ML-r2SCAN+rVV10 predicts that cubic Ba₃Hg₃P₄ (#220) has a shear modulus of 26.9 GPa.
ML-r²SCAN gives tetragonal CaFPZn (#129) a shear modulus of 39.7 GPa.
ML-r2SCAN+D4 predicts that orthorhombic Ag₁₅Al₃Bi₂Ge₁₀ (#65) has a shear modulus of 21.3 GPa.
ML-r²SCAN predicts that CaAl5 (Cmcm) has a shear modulus of 26.1 GPa.
ML-r2SCAN+rVV10 gives orthorhombic CdSeTeZn (#24) a shear modulus of 19.3 GPa.
ML-r²SCAN predicts that Sc6Cu23 (Fm-3m) has a shear modulus of 46.2 GPa.
ML-r²SCAN gives rhombohedral Bi₆Pd₁₄Ru₉U₄ (#146) a shear modulus of 36.9 GPa.
ML-r2SCAN+rVV10 predicts that cubic Bi₂Rh (#205) has a shear modulus of 29.5 GPa.
ML-r²SCAN gives Sc6Ge2AsS3 (C2/m) a shear modulus of 61 GPa.
ML-r2SCAN+rVV10 gives monoclinic C₃Hf₂Ta₂ (#12) a shear modulus of 161 GPa.
ML-r²SCAN predicts that La2Ag2GeSi (P-6m2) has a shear modulus of 41.8 GPa.
ML-r²SCAN gives monoclinic Cs₃KN₃O₈Y (#14) a shear modulus of 13.0 GPa.